Estimates, from a fitted model

Each compound, then its ML-estimated band gap [eV]
Zn0.6Mg0.4GeP2: 2.02
GdScTeO6: 4.42
Mg6S0.06Se4.94Cl2: 3.92
Zn2GeTe2S2: 1.57
CsGd0.85Sm0.15ZnTe3: 2.02
LaAs0.96N0.04: 0.39
WS1.6Se0.4: 1.99
K2Sm2Hf2Sb2Se13: 1.20